Machine-learning estimates, not calculations

Formula	System	Theory	Remark	Transition level above valence band (+2/+1) [eV]
polar orthorhombic HfO2	complex of an As atom occupying a Hf site and a Ti atom occupying a Hf site	surrogate HSE06	shallow levels aren't counted	0.48